Estimated by a model fitted to DFT

With ML-r2SCAN+rVV10, we obtain for Pnma NiGe(011) on top of I4/mmm TiGa₃(112) a work of separation of 2.22 J/m².
With ML-r2SCAN+rVV10, we obtain for Fm-3m Cs₂ZrCl₆(110) on top of P4₂/mnm RuIn₃(101) a work of separation of 0.48 J/m².
Calculations on P4₂/nmc Nb₄O₅(100) on top of C2/m CuAl(001) with ML-r2SCAN+rVV10 yield a work of separation of 2.83 J/m².
Calculations on P2₁3 PtAl(100) on top of P4/nmm Ta₂Se(001) with ML-r2SCAN+rVV10 yield a work of separation of 0.96 J/m².
With ML-r2SCAN+rVV10, we obtain for P6₃/mcm Y₅Ge₃(10-10) on top of P6₃22 SrTa₄O₁₁(10-12) (remark: this method failed a lab check: work of separation) a work of separation of 2.56 J/m².
With ML-r2SCAN+rVV10, we obtain for P6₃/mmc MnSb(10-10) on top of P2₁/m TaSe₃(10-2) a work of separation of 0.5 J/m².
Calculations on Pbam Y4C5(010) on I41/amd TiO2(101) with ML-r2SCAN+rVV10 (remark: this method failed a lab check: work of separation) yield a work of separation of 2.31 J/m².
With ML-r2SCAN+rVV10, we obtain for Pt(001) on Mo2B(101) (CuAl2 structure) (remark: this method has passed no lab check, and failed one on pairs that react) a work of separation of 5.44 J/m².
Calculations on P2₁3 RhSi(110) on top of Pm-3m AuZn(110) with ML-r2SCAN+rVV10 yield a work of separation of 2.37 J/m².
Calculations on Fm-3m Co2MnGa(110) on P63/mmc MoS2(0001) with ML-r2SCAN+rVV10 (remark: this method failed a lab check: work of separation) yield a work of separation of 0.98 J/m².
Calculations on Pm-3m TiTc(110) on top of P4₂/mnm MgF₂(110) with ML-r2SCAN+rVV10 (remark: this method failed a lab check: work of separation) yield a work of separation of 0.76 J/m².
Calculations on Pnma Ru2Si(001) on Pm-3n V3Si(110) with ML-r2SCAN+rVV10 yield a work of separation of 5.99 J/m².
Calculations on Pm-3m Ni3Ge(111) on Fm-3m Ag(100) with ML-r2SCAN+rVV10 yield a work of separation of 2.5 J/m².
Calculations on P4/nmm LaOF(001) on top of F-43m TiPtGe(110) with ML-r2SCAN+rVV10 yield a work of separation of 1.56 J/m².
With ML-r2SCAN+rVV10, we obtain for Cmcm SrSn(010) on top of Fm-3m Al(100) a work of separation of 0.97 J/m².
With ML-r2SCAN+rVV10, we obtain for P4₂/mnm CrO₂(100) on top of C2/m Al₂O₃(100) (remark: this method failed a lab check: work of separation) a work of separation of 0.8 J/m².